Surrogate-model predictions for materials that may not exist (not simulated directly):

We ran ML-r2SCAN0 on monoclinic Mg(BrO3)2·H2O (P21/c) and found that its electronic permittivity is 2.58.